Values estimated by a neural network (not simulated directly).

PbTi0.25Ge0.75O3/NaTa0.5Nb0.5O3 on SrTiO3(001) was studied in an ML model of a dielectric-dependent hybrid with spin–orbit coupling (remark: this method failed a lab check), where its electron barrier from the first layer into the second equals 0.13 eV.

a BaxPb1−xSnO3 (x = 0.5)/CaZrxHf1−xO3 (x = 0.75) heterostructure, coherently strained to (001)-oriented PbSn0.5Zr0.5O3 was studied in an ML model of a dielectric-dependent hybrid with spin–orbit coupling (remark: this method failed a lab check), where its electron barrier from the first layer into the second equals 2.70 eV.

Within an ML model of a dielectric-dependent hybrid with spin–orbit coupling, a calcium titanate/BiGaO3 heterostructure, coherently strained to (001)-oriented NdGaO3 (remark: this method failed a lab check) is found to have an electron barrier from the first layer into the second of 0.35 eV.

BaTiO3/PbZrO3 on La0.5Y0.5ScO3(001) was studied in an ML model of a dielectric-dependent hybrid with spin–orbit coupling (remark: this method failed a lab check), where its electron barrier from the first layer into the second equals 0.67 eV.